Estimated by a model fitted to DFT

Fd-3m LuIr2(111) on R-3c Ni3C(01-12) by ML-estimated r²SCAN+rVV10 → work of interfacial separation 4.6 J/m²
Ti$_2$InN(0001) [P6$_3$/mmc] deposited on La$_2$BiO$_2$(103) [I4/mmm] by ML-estimated r²SCAN+rVV10 → work of interfacial separation 2.4 J/m²
Pt$_2$Ge$_3$(100) [Pnma] deposited on AcOBr(001) [P4/nmm] by ML-estimated r²SCAN+rVV10 (remark: this method failed a lab check: work of separation) → work of interfacial separation 0.3 J/m²
LiCoO2 (0001) covered by Sr2ZnN2 (110) by ML-estimated r²SCAN+rVV10 → work of interfacial separation 1.3 J/m²
Pd$_2$B(110) [Pnnm] deposited on CuAlSe$_2$(101) [I$\bar{4}$2d] by ML-estimated r²SCAN+rVV10 (remark: this method failed a lab check: work of separation) → work of interfacial separation 1.1 J/m²
Pd(111) on Li3PO4(110) (lithiophosphate structure) by ML-estimated r²SCAN+rVV10 (remark: this method failed a lab check: a work of adhesion's change between two substrates) → work of separation (WoS) 0.7 J/m²
Pm-3m LaPd3(100) on P6/mmm YbSi2(10-11) by ML-estimated r²SCAN+rVV10 → work of interfacial separation 3.1 J/m²
LaSn$_3$(100) [Pm$\bar{3}$m] deposited on ZnGa$_2$Se$_4$(100) [I$\bar{4}$] by ML-estimated r²SCAN+rVV10 (remark: this method failed a lab check: work of separation) → work of interfacial separation 0.9 J/m²
NaRhO$_2$(0001) [R$\bar{3}$m] deposited on SrP(10$\bar{1}$0) [P$\bar{6}$2m] by ML-estimated r²SCAN+rVV10 → work of interfacial separation 0.6 J/m²
NaCl(110) [Fm$\bar{3}$m] deposited on Se(10$\bar{1}$0) [P3$_1$21] by ML-estimated r²SCAN+rVV10 → work of interfacial separation 0.2 J/m²
Cu$_3$Sn(021) [Pmmn] deposited on RuAl(110) [Pm$\bar{3}$m] by ML-estimated r²SCAN+rVV10 → work of interfacial separation 3.1 J/m²
HoRh(111) [Pm$\bar{3}$m] deposited on TaSi$_2$(0001) [P6$_4$22] by ML-estimated r²SCAN+rVV10 → work of interfacial separation 4 J/m²